Approximate values from a learned model for possibly hypothetical materials (not first-principles results).

NaLuS2 (0001) deposited on Ba3P2O8 (0001), coincidence cell 2 by ML-r²SCAN+rVV10 (remark: this method failed a lab check) => work of separation per unit area 0.9 J/m^2
Mg (0001) deposited on W2C (010) by ML-r²SCAN+rVV10 (remark: this method failed a lab check) => work of separation per unit area 3.1 J/m^2